Predictions of a model fitted to DFT for materials that may not exist (not simulated directly):

| compound | symmetry | theory | Abbe value |
|---|---|---|---|
| monoclinic Al5CoLaO10 | P2_1/c | ML-r2SCAN+U shifted to the HSE06 gap | 56.6 |
| monoclinic Ca2MnO6Sb | C2/m | ML-r2SCAN+U shifted to the HSE06 gap | 18.3 |
| monoclinic MoO8P2Sr | C2/m | ML-r2SCAN shifted to the HSE06 gap | 22.7 |
| monoclinic BaO8Sc2Si2 | P2_1/c | ML-r2SCAN shifted to the HSE06 gap | 54.4 |
| hexagonal ClH2O2Pr | P-62m | ML-r2SCAN shifted to the HSE06 gap | 51.3 |
| trigonal Cl6CsLiPa | P-31c | ML-r2SCAN+rVV10 shifted to the HSE06 gap | 48.5 |
| triclinic F2HgO6Sb4 | P-1 | ML-r2SCAN shifted to the HSE06 gap | 18.7 |
| triclinic C22H30N4O12Zn3 | P-1 | ML-r2SCAN+rVV10 shifted to the HSE06 gap | 24.4 |